BaIn2 (space group #227), (111)-oriented surface / ML-RPBE / hydrogen adsorption energy calculated with the RPBE functional: -0.09 eV
Mg3SeS2 (space group Cc), (010) surface / an ML model of the study of adsorption in HSE06+D4 (starting from r²SCAN's structures) / H adsorption energy (HSE06+D4): 1.88 eV